Provenance: each value below was estimated by a machine-learned model emulating the named method, and none was calculated or measured. Some random noise has been added.

Here the vacancy-dopant cluster binding energy (amount by which the neutral cluster lies below all its isolated neutral parts) for a vacancy decorated with two P and one Be on adjacent substitutional sites in Si is given by estimated HSE06 as about 5.23 eV.
Q: What is the estimated HSE06 defect-pair binding energy for one Fe atom in an interstitial position and an interstitial Al atom in adjacent positions in the InGaAs2 lattice (remark: all defects neutral)? A: 1.4 eV.
The entry for substitutional Bi where WGe2 meets Si(001) (remark: an idealized interface) records the estimated r2SCAN interfacial dopant segregation energy as -1.4 eV.
Property: interfacial work of separation; system: an interface holding Al at a dose of 1.1e15 cm^-2 between Pd(001) and rock salt-type MgO(110) (remark: this method failed a lab check: a work of adhesion's change between two substrates); estimated r2SCAN+rVV10 value: 1.94 J/m2.
We consider a vacancy with two In and one Mg on neighbouring lattice sites in germanium (remark: all defects neutral), for which the estimated HSE06 overall binding energy is about 3.4 eV.
Estimated pair stabilization energy (energy saved by combining two neutral defects into a neutral complex) for a defect pair in zinc-blende GaP with a single Sc interstitial next to Si occupying one P site (estimated HSE06): about 2.6 eV.
Our estimated HSE06 estimate of the binding energy for a pair of adjacent defects in tetragonal SrTiO3 comprising N on the O sublattice and the Re-on-Ti substitution (remark: all defects neutral) is 1.8 eV.
For Pd on the Al sublattice and one Ru atom in an interstitial position side by side in zinc-blende AlAs (remark: all defects neutral), the estimated HSE06 pairwise binding energy is 1.3 eV.
For reference, the estimated HSE06 attachment energy (one extra neutral interstitial joining a neutral cluster, positive if bound) for one Cl atom in an interstitial position attached to the Zn2V complex in silicon is about 4.4 eV.
If you need the relaxed film-substrate work of separation for Cu(111)/B2O3(01-11) (trigonal boria structure) with 0.50 ML of B between film and substrate (remark: this method failed a lab check: a work of adhesion's change between two substrates), estimated r2SCAN+rVV10 gives 0.1 J/m2.
In the estimated r2SCAN description of NbB on Si(111) with In on the Si sublattice at the interface (remark: an idealized interface), the interfacial segregation energy (energy at the preferred interface site, taking the semiconductor interior as zero) is -1.1 eV.
For reference, the estimated r2SCAN relaxed interfacial work of separation for an interface holding 7.9e14 atoms/cm² of P between Co(0001) and TiN(110) (rock salt structure) (remark: not checked against measurements) is 2.0 J/m2.
The interface segregation energy (lowest-energy interface site minus semiconductor bulk site) obtained with estimated r2SCAN for O at an interstitial site at an interface site in the VRh/Ge(111) stack (remark: an idealized interface) is -1.28 eV.
The estimated HSE06 prediction for the defect binding energy (pair and separate parts all uncharged, positive means bound) of one Mg atom in place of a host Zn atom and F substituting for Te side by side in ZnTe is 1.22 eV.
